Surrogate-model predictions

{"formula": "wurtzite ZnO", "case": "N_O-Y_Zn complex", "xc": "ML-estimated HSE06", "energy gain upon N_O(0) + Y_Zn(+1) → N_O–Y_Zn(+1) [eV]": 0.1}
{"formula": "hafnon, HfSiO4", "case": "Ge on Hf's site next to In on Si's site", "xc": "ML-HSE06", "charge-conserving binding energy for Ge_Hf(+1) + In_Si(0) → Ge_Hf–In_Si(+1) [eV]": 0.75}
{"formula": "monoclinic HfO2", "case": "nearest-neighbour pair of Fe substituting for Hf and the Be-on-Hf substitution", "xc": "ML-estimated HSE06", "remark": "shallow levels aren't counted", "transition level above valence band (+1/0) [eV]": 0.69}
{"formula": "Sc2O3", "sg": "Ia-3", "case": "Na migration by the vacancy mechanism, bixbyite, on Sc's site, paired with a vacancy of Sc, charge -5", "xc": "ML-estimated HSE06", "energy barrier for diffusion (excluding formation) [eV]": 2.32}
{"formula": "quartz-type GeO2", "case": "Nb on Ge's site next to interstitial Na", "xc": "surrogate HSE06", "remark": "shallow levels aren't counted", "thermodynamic 0/-1 level above the valence band [eV]": 5.25}
{"formula": "cubic Y2O3", "sg": "Ia-3", "case": "Li on Y's site next to Sr on Y's site", "xc": "ML-estimated HSE06", "stabilization energy of the pair in Li_Y(+1) + Sr_Y(0) → Li_Y–Sr_Y(+1) [eV]": 1.14}
{"formula": "wurtzite AlN", "case": "Al monovacancy in the first coordination shell of a single Al vacancy", "xc": "estimated HSE06", "binding energy (positive if they attract) (v_Al(-3) + v_Al(-3) → v_Al–v_Al(-6)) [eV]": -2.89}
{"formula": "theta-Al2O3", "case": "Be on Al's site next to Zr on Al's site", "xc": "surrogate HSE06", "binding energy of the pair in charge state 0 [eV]": 0.75}
{"formula": "α-quartz SiO2", "case": "substitutional Sn on the Si site adjacent to a vacancy on the Si sublattice", "xc": "ML-HSE06", "remark": "shallow levels aren't counted", "energy of the +1/0 transition above the valence band top [eV]": 1.02}
{"formula": "germanium", "case": "one Se atom in place of a host Ge atom immediately neighbouring the Zn_Ge substitutional defect", "xc": "estimated HSE06", "pair binding energy (Se_Ge(+2) + Zn_Ge(-2) → Se_Ge–Zn_Ge(0)) [eV]": 1.61}
{"formula": "ZnTe", "case": "Te-site F with an adjacent Te vacancy carrying total charge +3, zinc-blende", "xc": "ML-estimated r2SCAN", "activation energy for migration [eV]": 1.39}
{"formula": "CaF2", "sg": "Fm-3m", "case": "interstitial Se with charge +2, fluorite-type", "xc": "ML-predicted HSE06", "diffusion barrier [eV]": 1.49}
{"formula": "diamond cubic Si", "sg": "Fd-3m", "case": "1NN complex of Au at a site normally held by Si with the Ag_Si substitutional defect", "xc": "ML-predicted HSE06", "binding energy associated with Ag_Si(0) + Au_Si(-1) → Ag_Si–Au_Si(-1) [eV]": 1.71}
{"formula": "zinc-blende SiGe", "case": "Cu interstitial immediately neighbouring the S_Si substitutional defect, an ordered alloy", "xc": "ML-estimated HSE06", "remark": "shallow levels aren't counted", "distance of the +2/+1 level below the conduction band [eV]": 1.08}
{"formula": "alpha-SnO", "sg": "P4/nmm", "case": "interstitial F beside substitutional C on the Sn sublattice", "xc": "ML-HSE06", "remark": "shallow levels aren't counted", "thermodynamic 0/-1 level above the valence band [eV]": 0.53}
{"formula": "cubic diamond (C)", "case": "one H atom in an interstitial position adjacent to the Mn_i defect", "xc": "ML-estimated HSE06", "remark": "shallow levels aren't counted", "ε(+1/0) − E_V [eV]": 3.32}
{"formula": "zinc-blende GaAs", "sg": "F-43m", "case": "Si occupying one As site and the In-on-Ga substitution side by side", "xc": "ML-estimated HSE06", "binding energy (positive if they attract) (In_Ga(0) + Si_As(-1) → In_Ga–Si_As(-1)) [eV]": -0.04}
{"formula": "rutile TiO2", "case": "W_Ti substitution beside arsenic substituting for oxygen", "xc": "ML-estimated HSE06", "binding energy (attraction positive) for As_O(+3) + W_Ti(+2) → As_O–W_Ti(+5) [eV]": 0.11}
{"formula": "monoclinic ZrO2", "case": "Si replacing an O atom paired with Ta at a Zr site", "xc": "ML-estimated HSE06", "energy released by the reaction Si_O(-2) + Ta_Zr(0) → Si_O–Ta_Zr(-2) [eV]": 0.59}
{"formula": "crystalline InGaZnO4, with Ga and Zn ordered in rows", "case": "first-neighbour pair formed by the Cd-on-In substitution and one Zr atom in place of a host In atom", "xc": "estimated HSE06", "reaction energy gain for Cd_In(-1) + Zr_In(+1) → Cd_In–Zr_In(0) [eV]": 0.48}
{"formula": "2H-WS2", "sg": "P63/mmc", "case": "Na on W's site next to Si on W's site", "xc": "ML-estimated HSE06", "remark": "shallow levels aren't counted", "0/-1 thermodynamic level (from VBM) [eV]": 0.04}
{"formula": "cubic BN", "case": "nearest-neighbor pair of Ge on the B site and Ge substituting for B", "xc": "ML-HSE06", "binding energy of the neutral pair [eV]": 1.5}
{"formula": "zinc-blende InP", "case": "Be occupying one In site next to one B atom in place of a host In atom", "xc": "surrogate HSE06", "remark": "shallow levels aren't counted", "thermodynamic +1/-1 level above the valence band [eV]": 0.07}
{"formula": "rock-salt MgO", "case": "diffusing Ni interstitials with charge +1", "xc": "ML-predicted r2SCAN", "migration enthalpy [eV]": 0.28}